* YMg3Cu3 (space group P63/m): ML-r2SCAN meta-GGA plasma frequency ωp 4.04 eV
* LaY2SnP3Pd13 (space group Cmc21): ML-r2SCAN meta-GGA plasma frequency ωp 2.64 eV
* La2RuSi3 (space group Fmmm, orthorhombic): ML-r2SCAN meta-GGA plasma frequency ωp 2.41 eV
* Sr2Hf3SiRuAu9 (space group R3m, rhombohedral): ML-r²SCAN+rVV10 plasma frequency ωp 2.80 eV
* Y3Ni4Zn2 (space group Amm2): ML-r2SCAN meta-GGA plasma frequency ωp 3.53 eV
* Ni2Zn (space group Cmmm, orthorhombic): ML-r2SCAN meta-GGA plasma frequency ωp 5.03 eV
* Sc5MnGaCu2AgPt (space group P3m1, trigonal): ML-r2SCAN meta-GGA plasma frequency ωp 2.83 eV
* NbV2Mo2 (space group R-3m, rhombohedral): ML-r2SCAN meta-GGA plasma frequency ωp 5.56 eV
* MnPd3Al4 (space group P4/mmm, tetragonal): ML-r2SCAN meta-GGA plasma frequency ωp 5.53 eV
* Y2IrGa3 (space group P63/mmc, hexagonal): ML-r2SCAN meta-GGA plasma frequency ωp 2.44 eV
* FeSn4Pt3Au4 (space group Pmc21, orthorhombic): ML-r2SCAN meta-GGA plasma frequency ωp 3.82 eV
* La2Sc3Sn4 (space group P21/c, monoclinic): ML-r2SCAN meta-GGA plasma frequency ωp 1.48 eV
* La3NiAg2 (space group Cmmm, orthorhombic): ML-r2SCAN meta-GGA plasma frequency ωp 3.99 eV
* Mg4Ga8Co3Cu6Ni3 (space group P42/mnm): ML-r2SCAN meta-GGA plasma frequency ωp 3.37 eV
* La3Au2Zn9 (space group P42mc, tetragonal): ML-r2SCAN meta-GGA plasma frequency ωp 3.58 eV
* V6Cr5Al (space group Immm, orthorhombic): ML-r2SCAN meta-GGA plasma frequency ωp 3.49 eV